Surrogate-model predictions

surrogate r²SCAN+rVV10 predicts that a film of cubic cadmium sulfide (110) on barium indate (100) has a work of interfacial separation of 1.76 J/m2. surrogate r²SCAN+rVV10 predicts that a film of LaMg (100) on lutetium (0001) has a work of interfacial separation of 1.85 J/m2. surrogate r²SCAN+rVV10 gives a film of zirconium nitride (100) on trinickel diselenide (10-11) a work of interfacial separation of 1.62 J/m2. surrogate r²SCAN+rVV10 gives Fm-3m LuS(100) on Fm-3m PbS(100) (remark: this method failed a lab check: work of separation) a work of interfacial separation of 1.09 J/m2.